Please note that all values here are machine-learned estimates of the indicated method's results, not actual calculations or measurements. Some random noise has been added.

The ML-estimated r2SCAN+rVV10 prediction for the film-substrate work of separation (including relaxation, with the impurity remaining on the surface where it is more stable) of Tl(0001) on Al-ended aluminium diboride-type AlB2(0001) with an amount of C equivalent to 0.29 ML between them (remark: this method has passed no lab check, and failed one on pairs that react) is 1.17 J/m2.
Using ML-estimated r2SCAN, we find that the interfacial work of separation for Ce(001) deposited over 8.0 S atoms per square nanometre on Ta2C(01-12) (anti-CdI2 structure) (remark: not checked against measurements) is about 2.3 J/m².
Checked the ML-estimated r2SCAN film-substrate work of separation (including relaxation, with the impurity remaining on the surface where it is more stable) for Ag(111) bonded to Zr-ended aluminium diboride-type ZrB2(0001) with 6.6 atoms/nm² of Cl in between (remark: not checked against measurements) and got about 0.4 J/m².
This section concerns In(101) on TaN-ended ε-Fe2N-type Ta2N(11-21) with an amount of O equivalent to 0.55 ML where the two meet (remark: not checked against measurements), whose relaxed work of separation (impurity left on the energetically preferred surface) in ML-estimated r2SCAN is 0.78 J/m2.
For lithium metasilicate-type Li2SiO3(100) covered first with 10.7 atoms/nm² of Cl and then with Ir(001) (remark: this method failed a lab check: a work of adhesion's change between two substrates), ML-estimated r2SCAN+rVV10 gives the relaxed adhesion energy (work per area to split the interface, minimized over which surface keeps the impurity) as about 0.6 J/m².
For the interface between Ag(111) and TaN-ended ε-Fe2N-type Ta2N(-12-11) containing an amount of C equivalent to 1/2 ML (remark: this method has passed no lab check, and failed one on pairs that react), ML-estimated r2SCAN+rVV10 gives the relaxed work of adhesion as about 1.4 J/m2.
When a film of Pt3Sn(111) on fluorite-type CaF2(111) with 4.5 Zr atoms per square nanometre at the interface (remark: not checked against measurements) is treated with ML-estimated r2SCAN, the relaxed work of separation (impurity left on the energetically preferred surface) is 1.0 J/m2.
Our ML-estimated r2SCAN+rVV10 estimate of the impurity-modified work of separation for a layer of Pd(001) on a substrate of SnO2(101) (rutile structure) with an amount of B equivalent to 0.55 ML sandwiched between them (remark: this method failed a lab check: a work of adhesion's change between two substrates) is 2.0 J/m².
For the Cu(001)/TiO2-ended BaTiO3(001) (cubic perovskite structure) interface after the addition of 1.0e15 S atoms per square centimetre (remark: not checked against measurements), we find the ML-estimated r2SCAN relaxed separation work (lower of the values for leaving the impurity on the film or on the substrate) to be about 0.1 J/m².
ML-estimated r2SCAN work of separation (relaxed separated slabs minus the joined interface, per unit area, with the impurity on its preferred side) for Pd(111) on anti-CdI2-type Ta2C(01-12) with C at 9.9 atoms per nm² where the two meet (remark: not checked against measurements): 2.7 J/m².
If ML-estimated r2SCAN is used for the Ta(110)-on-BeO(11-20) (wurtzite structure) interface carrying 8.2 atoms/nm² of O (remark: not checked against measurements), the resulting relaxed work of separation (impurity left on the energetically preferred surface) is 0.80 J/m².
The entry for CoAl(110)/Ta-ended TaN(10-11) (tungsten carbide structure) with O at 10.0 atoms per nm² between film and substrate (remark: not checked against measurements) records the ML-estimated r2SCAN relaxed work of separation (impurity left on the energetically preferred surface) as 0.8 J/m2.
Property: work of separation; system: the AgMg(110)/MoB2(10-14) (rhombohedral MoB2 structure) interface with B at 2.1 atoms per nm² (remark: not checked against measurements); ML-estimated r2SCAN value: 2.1 J/m².
Entry for M′-fergusonite-type YTaO4(010) coated with Ir(111), with Cl impurities at 5.0e14 cm⁻² at the boundary (remark: this method failed a lab check: a work of adhesion's change between two substrates): ML-estimated r2SCAN+rVV10 relaxed interfacial work of separation = 0.3 J/m2.
With ML-estimated r2SCAN+rVV10, the work of separation after relaxation for the Mo(110)/LaScO3(010) (orthorhombic perovskite structure) stack with 1.1e15 atoms/cm² of F between the layers (remark: this method failed a lab check: a work of adhesion's change between two substrates) is about 1.87 J/m².
Result for the W(110)/rhombohedral trifluoride-type AlF3(01-12) boundary decorated with 8.3e14 Cl atoms per square centimetre (remark: not checked against measurements), ML-estimated r2SCAN level, relaxed adhesion energy (work per area to split the interface, minimized over which surface keeps the impurity): 0.14 J/m².
